| Crystal | Symmetry | System | Theory | Remark | Result |
|---|---|---|---|---|---|
| Hf2TiZn | P4/mmm | - | ML-DFT-r2SCAN | - | Drude plasma energy ħΩ_p 2.86 eV |
| Rb2PtCl6 (rubidium hexachloroplatinate(IV)) | Fm-3m | - | ML-r²SCAN+rVV10 | - | estimated band gap Eg 2.00 eV |
| C18H12O14Y2 | P-1 | Y on C's site | ML-r²SCAN with HSE06 band edges | further charges may be stable | (1+/0) CTL above the VBM 2.66 eV |
| Zn3(SeO3)2Cl2 | C2/m | - | ML-DFT-r2SCAN | - | estimated band gap Eg 4.33 eV |
| ordered Ti9Si1.5Ge0.5Tc3Mo2 | R3m | - | ML-DFT-r2SCAN | - | estimated band gap Eg 0.00 eV |
| CaGeAs2 | I-42d | v(Ca) migration, ion charge: 2, path: the easiest | ML-r²SCAN on a learned potential's paths | - | migration energy ΔEm 0.54 eV |
| SrTaVSi2Ge2O14 | P-1 | - | ML-DFT-r2SCAN | - | average electron effective mass 8.6 m₀ |
| In2O3(01−12) (corundum type) with a Be(0001) overlayer | - | - | ML-r²SCAN+rVV10 | this method failed a lab check | work of separation W_sep 2.15 J m⁻² |